Compound & Symmetry & Case & Theory & Result \\
\hline
LiPdSr4 & I4/mcm & (301) surface & ML-r²SCAN+rVV10 & electron work function 2.68 eV \\
Rh$_{2}$CrAl & Fm$\bar{3}$m, No. 225 & - & ML-DFT-PBEsol & estimated band gap 0.00 eV \\
BaGeS$_{2}$ & Pnma, No. 62 & - & ML-r²SCAN+rVV10 & m$_{e}$* 0.59 mₑ \\
TiNb$_{2}$V$_{2}$B$_{6}$ & Cmmm, No. 65 & - & ML-DFT-r2SCAN & bulk modulus B$_{0}$ 272 GPa \\
Si$_{0.14}$As$_{0.16}$Se$_{0.7}$ glass & - & - & an ML model of a learned potential & dens. 3.70 g/cm^3 \\
Y3CrSe6 & R3 & - & ML-DFT-HSE06 & estimated band gap 1.76 eV \\
CoGa$_{2}$Al & P4/nmm, No. 129 & - & ML-DFT-r2SCAN & estimated band gap 0.00 eV \\
Ba$_{5}$Te$_{2}$Se$_{3}$O$_{15}$ & P2$_{1}$/m, No. 11 & - & ML-DFT-r2SCAN & ε$_{s}$ 13.5 \\
Li3Ba3As2P & P21 & - & ML-r²SCAN+rVV10 & m$_{e}$* 0.56 mₑ \\
Ti$_{5}$MoN$_{6}$(131) slab & C2/m, No. 12 & - & ML-DFT-r2SCAN & surface energy per unit area 1.38 J m⁻² \\
Ca$_{2}$MnO$_{4}$ & I4$_{1}$/acd, No. 142 & Ca vacancy hopping, ion charge: 2, path: the easiest & ML-r²SCAN+U on a learned potential's paths & migration energy ΔE$_{m}$ 1.57 eV \\
InBiPbO$_{4}$(010) slab & Cm, No. 8 & - & ML-DFT-r2SCAN & E$_{vac}$ − E$_{VBM}$ 5.31 eV \\